Machine-learning estimates, not calculations

ML-HSE predicts that the (Sc(B) + Na(B)) complex in c-boron nitride has a binding energy (positive if they attract) (Fermi level at the conduction band's bottom) of 0.26 eV.
ML-predicted HSE gives the (Sr(Zn) + Ga(Zn)) complex in B4 zinc oxide a binding energy (positive if they attract) (Fermi level at the conduction band's bottom) of 0.05 eV.